Learned estimates of DFT results for materials that may not exist (not calculations)

the ZrO2/Nb3V interface was studied in ML-DFT-r2SCAN (remark: a learned potential made the glass), where its unrelaxed work of separation equals 3.53 J/m².
CaGaO2Cl (C2/m) was studied in ML-DFT-r2SCAN, where its electronic permittivity by r2SCAN equals 3.10.
Within ML-r2SCAN+rVV10 with HSE06 band edges, F-43m ZnSe(110) on F-43m InP(110) is found to have a valence offset (film less substrate) of -0.44 eV.
Within ML-DFT-r2SCAN, Ca2PuF8 (C2) is found to have a hole mass of 26.9 m_e.
Within ML-DFT-HSE06, BaCaYCr4O8 (Amm2) is found to have a predicted band gap of 1.50 eV.
Within ML-r2SCAN+U, ScCoO3 (Pnma) is found to have a bulk modulus of 235 GPa.
Within ML-r2SCAN+U, cubic pyrochlore Ca2Ta2O7 is found to have a shear modulus of 110 GPa.
Na4TiGeF12 (P-1) was studied in ML-DFT-r2SCAN, where its electron effective mass equals 34 electron masses.
BaLuHO2 (P3_1) was studied in ML-DFT-r2SCAN, where its bulk modulus equals 96 GPa.
Within ML-DFT-r2SCAN, the (10-17) surface of Ti8SiPd4 (R-3m) is found to have a work function of 3.90 eV.
the Al2O3/ScNb interface was studied in ML-DFT-r2SCAN (remark: a learned potential made the glass; this method failed a lab check), where its effective work function equals 3.47 eV.
Within ML-r2SCAN with HSE06's shift, B0.35Ba0.27Al0.21Si0.17O0.82N0.42 glass (remark: a learned potential made the glass; this method failed a lab check) is found to have a predicted Tauc gap of 4.56 eV.
Within ML-r2SCAN+rVV10 with HSE06 band edges, monolayer PtSe2 on Ni(110) (remark: this method failed a lab check) is found to have an electron barrier of 1.10 eV.
the interface of Al0.625Ga0.375As0.9375P0.0625 with Ge grown on GaAs(110) was studied in ML-HSE06+SOC (remark: this method failed a lab check), where its electron barrier from the first layer into the second equals -0.22 eV.
the Ni(001)/YPO4(100) interface was studied in ML-r2SCAN+rVV10 with HSE06 band edges, where its electron barrier equals 3.66 eV.
YRhGeO5 (Pbam) was studied in ML-DFT-r2SCAN, where its formation energy equals -2.23 eV per atom.
Within ML-DFT-r2SCAN, Ta2Ni/N-terminated diamond(110) is found to have an interface energy of 4.91 J/m².
Within ML-r2SCAN+rVV10, Zr0.71Al0.23B0.06O0.99N0.58 glass (remark: a learned potential made the glass) is found to have a density of 4.98 g/cm³.
Te49As37Ge14 glass was studied in ML-r2SCAN+rVV10 (remark: a learned potential made the glass), where its Young's modulus equals 21.1 GPa.
Within ML-DFT-r2SCAN, SiB4O8 (Cc) is found to have an electron effective mass of 0.68 electron masses.
Within ML-DFT-r2SCAN, an isolated Si impurity in Ru (P6_3/mmc) is found to have a heat of solution from its element of -0.48 eV.
Within ML-DFT-HSE06, a (001)-oriented surface of AgZn2AlSe4 (I-42m) (from the bulk band edges) is found to have an ionization energy of 6.06 eV.
A (105)-oriented surface of Na3Ge16Te2O15 (Immm) was studied in ML-r2SCAN+rVV10, where its work function equals 4.42 eV.
the Fm-3m Au(100)/F-43m ScPdSb(100) interface was studied in ML-r2SCAN+rVV10 with HSE06 band edges (remark: this method failed a lab check), where its electron barrier equals 0.46 eV.